Values estimated by a neural network for real and hypothetical materials (not calculations):

Q: What does ML-r2SCAN give for Ba2MoZr6 (P-62m)?
A: The max. plasma freq. is 2.69 eV.

Q: What does ML-r2SCAN give for AlRh6Mg (C2/m)?
A: The max. plasma freq. is 3.78 eV.

Task: estimate the ML-r2SCAN result for Hf2Zn6Ag5Rh2 (I4/mmm).
Answer: max. plasma freq. 4.53 eV

Task: estimate the ML-r2SCAN result for SnRuMn2 (I-4m2).
Answer: max. plasma freq. 3.18 eV